Rough figures, taken from calculations and perturbed at random.

For Ga_Si at the a-Ni0.50Si0.50/Si contact (plane 3, site 1, 4 Si neighbours, sample 3), approximate HSE06+SOC gives the impurity segregation energy from the bulk as -0.21 eV.
Evaluating the energy change on moving the impurity from the main interface site to the Si site in the second atomic layer of Si0.75Ge0.25 for Tl in place of Ge or Si at the interface of Si0.75Ge0.25 on Si(110) (1.19×10¹⁴ per cm²) (remark: the alloy is an ordered stand-in) with approximate DFT-HSE06 gives -0.03 eV.
System: interstitial K (K_i) diffusion in ordered zinc blende SiGe (q = +1); functional: approximate DFT-r2SCAN; migration barrier in all three dimensions: 1.6 eV.
Result for interstitial B (B_i) diffusion in α-quartz SiO2 (q = -1) (remark: The r2SCAN search in the smaller supercell gave a path whose top lies 0.4 eV above this path's highest saddle in that same cell), approximate DFT-r2SCAN level, migration barrier in all three dimensions: about 2.67 eV.
The approximate DFT-r2SCAN prediction for the ε(+4/+2) − Ev of a N_O-V_Sc pair in cubic Sc2O3 is about 0.8 eV.
If approximate r²SCAN (Ansatz, unrelaxed, k points: 2, spin orbit: False) is used for In for Si in plane 2 (site 1, with 4 Si as neighbours) at a contact of amorphous Ti0.33Si0.67 on Si, sample 2, the resulting change in electron Schottky barrier height is 0.36 eV.
The predicted φBn for Ni3Sn4(20-1)/HfSiO4(100) (remark: this method failed a lab check: a barrier's change between two metals on one substrate), using approximate r²SCAN+rVV10 with HSE06 band edges, is about 2.50 eV.
The short answer is that the approximate DFT-HSE06 CBO (Ge relative to Si) for the interface of Ge on Si(111) is 0.39 eV.
For interstitial H next to interstitial H in MgO (Fm-3m), we find the approximate DFT-HSE06 pair binding energy (neutral defects, isolated defects minus complex) to be 3.30 eV.
The approximate DFT-HSE06 result for the dopant energy at the interface relative to that in bulk AlN of interfacial Zn occupying Al or Ga lattice sites in the AlN/GaN(0001) heterostructure (2.85 x 10^14 cm^-2) is -0.17 eV.
